Machine-learning estimates for known or invented materials (not first-principles results)

1. RbCaNiCl6 (C2, no. 5): ML-HSE06 predicted electronic band gap 1.53 eV
2. ordered GaTe0.25Se0.75(20-1) (Cm, no. 8), from the bulk band edges: ML-r2SCAN E_vac − E_VBM 5.09 eV
3. 42Ga2O3-32Nb2O5-26Al2O3 glass (mol%): ML-r2SCAN+rVV10 (remark: a learned potential made the glass) volumetric mass density 4.45 g/cm^3
4. K2SbCrO6 (Fm-3m, no. 225): ML-r2SCAN+rVV10 ΔH_f -1.82 eV/atom
5. BaNdCuFeO5 (P4mm, no. 99): ML-HSE06 (remark: 4f levels left out) predicted electronic band gap 2.46 eV
6. ZrNb2Si2 (P4/mbm, no. 127), Zr–Nb antisite pair, charge: 0: ML-r2SCAN site-exchange energy for two neighboring atoms 0.40 eV
7. Ca2InNbO6(301) (P21, no. 4): ML-r2SCAN+rVV10 E_vac − E_VBM 6.08 eV
8. CdCr2Te2 (R32): ML-r2SCAN plasma energy 1.66 eV
9. CdSnBi4Te8 (P-3m1, no. 164): ML-r2SCAN and r2SCAN+rVV10 static relative permittivity 98
10. PbMg2O4 (P4122), (001) surface: ML-r2SCAN E_vac − E_VBM 6.13 eV
11. Si0.9Ti0.1O1.66N0.226 glass: an ML model of a learned potential volumetric mass density 2.37 g/cm^3
12. Ga2CrSbO6 (C2/c, no. 15), at 300 K: ML-r2SCAN+U isotopically pure lattice thermal conductivity 11.0 W m-1 K-1